magnesium orthosilicate (Pnma) | ML-r²SCAN, quasi-harmonic to first order | mean linear thermal expansion coefficient at room temperature from r2SCAN 9.1 ×10⁻⁶ K⁻¹
Sb2Te (P-3m1) | ML-r²SCAN+rVV10 | direction-averaged coefficient of linear thermal expansion (CLTE) at room temperature 15.1 ×10⁻⁶ K⁻¹
GdBi3O6 (R-3m) | ML-r²SCAN | direction-averaged coefficient of linear thermal expansion (CLTE) at room temperature 9.1 ×10⁻⁶ K⁻¹
Mg2ZnTe3 (Cmc2_1) | ML-r²SCAN+rVV10, quasi-harmonic to first order | mean linear thermal expansion coefficient at room temperature from r2SCAN 6.4 ×10⁻⁶ K⁻¹
Nb6FeCo (Pm-3) | ML-r²SCAN, quasi-harmonic to first order | mean linear thermal expansion coefficient at room temperature from r2SCAN 6.7 ×10⁻⁶ K⁻¹
AlSiTe3 (P-31m) | ML-r²SCAN+rVV10, quasi-harmonic to first order | mean linear thermal expansion coefficient at room temperature from r2SCAN 10.8 ×10⁻⁶ K⁻¹
Sc2Pd21P6 (Fm-3m) | ML-r²SCAN, quasi-harmonic to first order | mean linear thermal expansion coefficient at room temperature from r2SCAN 12.7 ×10⁻⁶ K⁻¹
Ni5Al6 (P-3m1) | ML-r²SCAN, quasi-harmonic to first order | mean linear thermal expansion coefficient at room temperature from r2SCAN 10.9 ×10⁻⁶ K⁻¹
K3GdTeO2F8 (P1) | ML-r²SCAN, quasi-harmonic to first order | mean linear thermal expansion coefficient at room temperature from r2SCAN 27.0 ×10⁻⁶ K⁻¹
Hf2As (I4/mcm) | ML-r²SCAN | direction-averaged coefficient of linear thermal expansion (CLTE) at room temperature 8.2 ×10⁻⁶ K⁻¹
Cd6Sn10Hg9Ge15P30 (P-1) | ML-r²SCAN | direction-averaged coefficient of linear thermal expansion (CLTE) at room temperature 7.6 ×10⁻⁶ K⁻¹
AgInSe2 (R-3m) | ML-r²SCAN | direction-averaged coefficient of linear thermal expansion (CLTE) at room temperature 23.2 ×10⁻⁶ K⁻¹
CeZr2CN2 (C2/m) | ML-r²SCAN, quasi-harmonic to first order | mean linear thermal expansion coefficient at room temperature from r2SCAN 6.9 ×10⁻⁶ K⁻¹
LaZrAl8B2 (R3m) | ML-r²SCAN, quasi-harmonic to first order | mean linear thermal expansion coefficient at room temperature from r2SCAN 11.3 ×10⁻⁶ K⁻¹
Ti3Co2Cu2Sb4 (R3m) | ML-r²SCAN, quasi-harmonic to first order | mean linear thermal expansion coefficient at room temperature from r2SCAN 10.2 ×10⁻⁶ K⁻¹
Sc4CuAg3 (P4/mmm) | ML-r²SCAN | direction-averaged coefficient of linear thermal expansion (CLTE) at room temperature 13.4 ×10⁻⁶ K⁻¹
Zn2AsN3 (Cmc21) | ML-r²SCAN+rVV10, quasi-harmonic to first order | mean linear thermal expansion coefficient at room temperature from r2SCAN 5.0 ×10⁻⁶ K⁻¹
CaCo12B6 (R-3m) | ML-r²SCAN, quasi-harmonic to first order | mean linear thermal expansion coefficient at room temperature from r2SCAN 9.4 ×10⁻⁶ K⁻¹
Ni2As (I4/mcm) | ML-r²SCAN | direction-averaged coefficient of linear thermal expansion (CLTE) at room temperature 15.4 ×10⁻⁶ K⁻¹
Nb5Pd10Si16 (F-43m) | ML-r²SCAN, quasi-harmonic to first order | mean linear thermal expansion coefficient at room temperature from r2SCAN 8.1 ×10⁻⁶ K⁻¹
CaAg2Al (Pnma) | ML-r²SCAN, quasi-harmonic to first order | mean linear thermal expansion coefficient at room temperature from r2SCAN 17.4 ×10⁻⁶ K⁻¹
BeAl2O4 (Pnma) | ML-r²SCAN, quasi-harmonic to first order | mean linear thermal expansion coefficient at room temperature from r2SCAN 5.7 ×10⁻⁶ K⁻¹
AlO(NO3) (P-1) | ML-r²SCAN, quasi-harmonic to first order | mean linear thermal expansion coefficient at room temperature from r2SCAN 19.2 ×10⁻⁶ K⁻¹
KBC2O6 (C2) | ML-r²SCAN, quasi-harmonic to first order | mean linear thermal expansion coefficient at room temperature from r2SCAN 20.1 ×10⁻⁶ K⁻¹
Na2MgSiS4 (Pmn2_1) | ML-r²SCAN | direction-averaged coefficient of linear thermal expansion (CLTE) at room temperature 15.6 ×10⁻⁶ K⁻¹
CdIn2GeTe2As (R3m) | ML-r²SCAN+rVV10, quasi-harmonic to first order | mean linear thermal expansion coefficient at room temperature from r2SCAN 7.8 ×10⁻⁶ K⁻¹
LuTa7O19 (P-6c2) | ML-r²SCAN | direction-averaged coefficient of linear thermal expansion (CLTE) at room temperature 4.9 ×10⁻⁶ K⁻¹
Ga3C (P-1) | ML-r²SCAN | direction-averaged coefficient of linear thermal expansion (CLTE) at room temperature 12.0 ×10⁻⁶ K⁻¹
Pt3AuB (R-3m) | ML-r²SCAN, quasi-harmonic to first order | mean linear thermal expansion coefficient at room temperature from r2SCAN 10.1 ×10⁻⁶ K⁻¹
C14H26N4O10 (P-1) | ML-r²SCAN, quasi-harmonic to first order | mean linear thermal expansion coefficient at room temperature from r2SCAN 19.6 ×10⁻⁶ K⁻¹
GdGa7Se4O20 (C2/m) | ML-r²SCAN+U | direction-averaged coefficient of linear thermal expansion (CLTE) at room temperature 6.3 ×10⁻⁶ K⁻¹
Mn5Si2Ge3 (P213) | ML-r²SCAN | direction-averaged coefficient of linear thermal expansion (CLTE) at room temperature 18.5 ×10⁻⁶ K⁻¹